Machine-learning estimates for real and hypothetical materials (not simulated directly):

Formula; Theory; Remark; Result
ZnO/Ga0.1875Al0.8125N heterojunction, strained to ZnO (10−10); ML-HSE06 + spin-orbit coupling; this method failed a lab check; valence-band edge of ZnO above that of Al0.8125Ga0.1875N 0.43 eV
Ga0.875In0.125As/In0.25Al0.6875Ga0.0625As heterojunction, strained to GaAs (001); ML-HSE06 + spin-orbit coupling; this method failed a lab check; valence-band edge of In0.125Ga0.875As above that of In0.25Al0.6875Ga0.0625As 0.34 eV
Ge0.46875Si0.53125/Ge0.78125Si0.21875 heterojunction, strained to Ge (001); ML-HSE06 + spin-orbit coupling; this method failed a lab check; valence-band edge of Si0.53125Ge0.46875 above that of Si0.21875Ge0.78125 -0.17 eV
Ga0.625In0.375As/In0.9375Ga0.0625As0.4375P0.5625 heterojunction, strained to GaSb (001); ML-HSE06 + spin-orbit coupling; this method failed a lab check; valence-band edge of In0.375Ga0.625As above that of In0.9375Ga0.0625As0.4375P0.5625 0.31 eV
GaAs/GaAs0.25Sb0.75 on GaAs(001); ML-HSE06 + spin-orbit coupling; this method failed a lab check; valence-band edge of GaAs above that of GaAs0.25Sb0.75 -0.92 eV
GaSb/In0.25Al0.4375Ga0.3125Sb heterojunction, strained to GaSb (110); ML-HSE06 + spin-orbit coupling; this method failed a lab check; valence-band edge of GaSb above that of In0.25Al0.4375Ga0.3125Sb 0.08 eV
In0.75Al0.25As/In0.8125Al0.1875As0.5P0.5 on InAs0.625P0.375(001); ML-HSE06 + spin-orbit coupling; this method failed a lab check; valence-band edge of In0.75Al0.25As above that of In0.8125Al0.1875As0.5P0.5 0.11 eV
Ga0.5625Al0.4375As/Hg0.875Mg0.125Se0.75Te0.25 heterojunction, strained to In0.5625Al0.4375P (001); ML-HSE06 + spin-orbit coupling; this method failed a lab check; valence-band edge of Al0.4375Ga0.5625As above that of Hg0.875Mg0.125Se0.75Te0.25 -0.39 eV
Zn0.5625Cd0.4375Se/In0.8125Ga0.1875As0.375P0.625 on Zn0.625Cd0.375Se(001); ML-HSE06 + spin-orbit coupling; this method failed a lab check; valence-band edge of Zn0.5625Cd0.4375Se above that of In0.8125Ga0.1875As0.375P0.625 -0.60 eV
In0.1875Ga0.8125As0.5625P0.4375/MgS0.875Te0.125 on In0.1875Ga0.8125P(001); ML-HSE06 + spin-orbit coupling; this method failed a lab check; valence-band edge of In0.1875Ga0.8125As0.5625P0.4375 above that of MgS0.875Te0.125 1.37 eV
In0.6875Al0.0625Ga0.25P/In0.125Ga0.875As0.75P0.25 heterojunction, strained to AlAs (001); ML-HSE06 + spin-orbit coupling; this method failed a lab check; valence-band edge of In0.6875Al0.0625Ga0.25P above that of In0.125Ga0.875As0.75P0.25 -0.37 eV
ZnS0.3125Te0.6875/Al0.375Ga0.625As0.25P0.75 on GaAs0.6P0.4(001); ML-HSE06 + spin-orbit coupling; this method failed a lab check; valence-band edge of ZnS0.3125Te0.6875 above that of Al0.375Ga0.625As0.25P0.75 0.55 eV
In0.75Al0.25As0.625Sb0.375/In0.75Al0.25As0.5625Sb0.4375 heterojunction, strained to InAs (001); ML-HSE06 + spin-orbit coupling; this method failed a lab check; valence-band edge of In0.75Al0.25As0.625Sb0.375 above that of In0.75Al0.25As0.5625Sb0.4375 -0.04 eV
GaSb0.8125As0.1875/Hg0.6875Mg0.3125S0.6875Se0.3125 heterojunction, strained to GaSb (110); ML-HSE06 + spin-orbit coupling; this method failed a lab check; valence-band edge of GaAs0.1875Sb0.8125 above that of Hg0.6875Mg0.3125S0.6875Se0.3125 1.27 eV
Cd0.625Zn0.375Se/In0.0625Al0.875Ga0.0625As heterojunction, strained to GaAs (001); ML-HSE06 + spin-orbit coupling; this method failed a lab check; valence-band edge of Zn0.375Cd0.625Se above that of In0.0625Al0.875Ga0.0625As -0.34 eV
Ga0.0625In0.9375As/In0.625Al0.375As0.6875Sb0.3125 heterojunction, strained to GaSb (001); ML-HSE06 + spin-orbit coupling; this method failed a lab check; valence-band edge of In0.9375Ga0.0625As above that of In0.625Al0.375As0.6875Sb0.3125 -0.10 eV